Estimated by a model fitted to DFT

## baddeleyite (zirconium dioxide), nearest-neighbor Y_Zr–O_i pair
ML-estimated HSE06 results
remark: shallow levels aren't counted
transition level above valence band (+1/-1): 1.24 eV

## rutile GeO2 (P42/mnm), Si on Ge's site next to interstitial Mn
ML-predicted HSE06 results
remark: shallow levels aren't counted
transition level above valence band (+4/+3): 0.46 eV

## monoclinic hafnia, nearest-neighbor Lu_Hf–Mn_i pair
ML-estimated HSE06 results
remark: shallow levels aren't counted
transition level above valence band (+3/+2): 1.69 eV

## wurtzite gallium nitride (P6_3mc), nearest-neighbor Cl_N–F_N pair
surrogate HSE06 results
binding energy (positive if they attract) (Fermi level at the conduction band's bottom): 0.82 eV

## bixbyite indium(III) oxide (Ia-3), diffusion of interstitial germanium, q = +4
surrogate r²SCAN results
migration barrier: 1.5 eV

## corundum (aluminum oxide), nearest-neighbor F_O–Sc_Al pair
ML-estimated HSE06 results
remark: shallow levels aren't counted
transition level above valence band (-1/-3): 7.59 eV

## diamond-cubic Ge (Fd-3m), B on Ge's site next to F on Ge's site
ML-predicted HSE06 results
remark: shallow levels aren't counted
transition level below conduction band (+1/0): 0.31 eV

## carbon (C) (Fd-3m), nearest-neighbor Mg_C–N_i pair
estimated HSE06 results
remark: shallow levels aren't counted
transition level above valence band (0/-1): 2.85 eV

## wurtzite ZnO (P63mc), Sr on Zn's site next to interstitial Cu
ML-estimated HSE06 results
binding energy (positive if they attract) (Fermi level at the valence band's top): 0.1 eV

## hafnium silicate (HfSiO4) (I4_1/amd), nearest-neighbor As_Si–Ba_Si pair
surrogate HSE06 results
remark: shallow levels aren't counted
transition level below conduction band (+3/+2): 6.93 eV

## IGZO (InGaZnO4) (P2/m), nearest-neighbor Al_In–Y_Zn pair, ordered alloy structure
ML-estimated HSE06 results
binding energy (positive if they attract) (Al_In(0) + Y_Zn(+1) → Al_In–Y_Zn(+1)): 0.16 eV

## diamond cubic silicon, nearest-neighbor Pd_Si–Co_i pair
estimated HSE06 results
binding energy (positive if they attract) (Pd_Si(-1) + Co_i(0) → Pd_Si–Co_i(-1)): 1.17 eV

## α-quartz silica (P3_221), diffusion of interstitial zinc, q = +1
estimated r²SCAN results
migration barrier: 0.08 eV

## rhombohedral lithium tantalate (R3c), diffusion of interstitial cobalt, q = +1
ML-r²SCAN results
migration barrier: 1.39 eV

## zinc-blende indium phosphide (F-43m), nearest-neighbor B_In–O_P pair
ML-estimated HSE06 results
remark: shallow levels aren't counted
transition level above valence band (0/-1): 1.29 eV

## α-SnO (P4/nmm), Fe on Sn's site next to interstitial C
ML-estimated HSE06 results
binding energy (positive if they attract) (between neutral defects): 0.66 eV

## tungstenite (tungsten disulfide) (P6_3/mmc), nearest-neighbor Ag_W–Sn_W pair
ML-predicted HSE06 results
binding energy (positive if they attract) (Ag_W(0) + Sn_W(-1) → Ag_W–Sn_W(-1)): 0.5 eV

## wurtzite aluminum nitride, nearest-neighbor Mg_Al–Nb_Al pair
ML-HSE06 results
binding energy (positive if they attract) (Mg_Al(-1) + Nb_Al(+2) → Mg_Al–Nb_Al(+1)): 1.13 eV

## 3C-SiC (F-43m), B on C's site next to Te on C's site
ML-predicted HSE06 results
binding energy (positive if they attract) (between neutral defects): 2.62 eV

## rutile tin dioxide (P4_2/mnm), diffusion of interstitial nitrogen, q = +2
estimated HSE06 results
migration barrier: 1.47 eV

## 2H-tungsten diselenide, nearest-neighbor N_Se–Sn_W pair
ML-predicted HSE06 results
remark: shallow levels aren't counted
transition level above valence band (-2/-3): 1.22 eV

## zinc-blende gallium arsenide, nearest-neighbor Ba_Ga–C_As pair
ML-HSE06 results
binding energy (positive if they attract) (Ba_Ga(-1) + C_As(-1) → Ba_Ga–C_As(-2)): 0.11 eV

## zinc-blende gallium antimonide (F-43m), diffusion of interstitial oxygen, q = -2
ML-predicted r²SCAN results
migration barrier: 1.64 eV

## ordered Hf0.5Zr0.5O2 (Pc), nearest-neighbor Al_Hf–v_O pair, ordered alloy structure
ML-predicted HSE06 results
remark: shallow levels aren't counted
transition level below conduction band (-1/-3): 0.19 eV